Crystal; Space group; System; Method; Remark; Result
SrScIn2Mo8W6; Pmn21; -; ML-r2SCAN; -; estimated electronic band gap 0.00 eV
amorphous Sb₂₂Te₄₆Se₃₂; -; -; ML-r²SCAN+D3; a learned potential made the glass; estimated band gap Eg excluding band-tail states 0.92 eV
Ga2Se3; R-3c; Ga migration by the vacancy mechanism, path: the easiest; ML-r²SCAN on a learned potential's paths; -; migration energy barrier 0.85 eV
amorphous P₃₇Mg₁₅Te₄₈; -; -; ML-r²SCAN+rVV10; a learned potential made the glass; mass density ρm 4.48 g cm⁻³
Mn-Al-Ir-Pt compound MnAl₃Ir₂Pt₂; P6/mmm, hexagonal; -; ML-r2SCAN; -; estimated electronic band gap 0.00 eV
gallium vanadate (GaVO₄); C2/m, monoclinic; -; ML-HSE06; -; ε∞ 4.65
YSe/AlGaAs₂ (001) interface; -; -; ML-r²SCAN with HSE06 band edges; this method failed a lab check; Schottky barrier Φn 1.08 eV
Ba₂Tm₂CoO₂Se₂(001) surface; I4/mmm, tetragonal; -; ML-r2SCAN; -; γ_surf 0.44 J/m2